Values estimated by a neural network (not first-principles results):

[ML-r2SCAN] BaYMg₂ (102) (space group P4/mmm, no. 123): E_vac − E_F = 2.96 eV
[ML-r2SCAN] Ga₂AlAsSe₃ (space group P-1, no. 2): bulk modulus B_0 = 40.2 GPa
[ML-r²SCAN with HSE06 band edges] Ta₂FePtSn₂ (space group I-42d, no. 122), Ni(Sn) defect (remark: further charges may be stable): (0/1−) charge transition level above the VBM = 0.63 eV
[ML-HSE06 + spin-orbit coupling] junction between Si and Si₀.₃₄₃₇₅Ge₀.₆₅₆₂₅, coherently strained to (001)-oriented GaAs (remark: this method failed a lab check): E_c(Si₀.₃₄₃₇₅Ge₀.₆₅₆₂₅) - E_c(Si) = 0.58 eV
[ML-HSE06 + spin-orbit coupling] In0.5625Al0.0625Ga0.375As/AlAs on Si0.25Ge0.75(001) (remark: this method failed a lab check): E_c(AlAs) - E_c(In₀.₅₆₂₅Al₀.₀₆₂₅Ga₀.₃₇₅As) = 0.44 eV
[ML-HSE06 on a learned potential's paths] AlAuO₃ (space group Pbcm, no. 57), Al vacancy (V(Al)) diffusion, ion charge: 3, path: the easiest: diffusion energy barrier = 1.85 eV
[ML-r2SCAN] Ti₆RhAl₂ (space group P-62m, no. 189): predicted band gap = 0.00 eV
[ML-r²SCAN+rVV10] amorphous Nb33Sb22S45 (remark: a learned potential made the glass): mass density (ρ) = 5.22 g/cc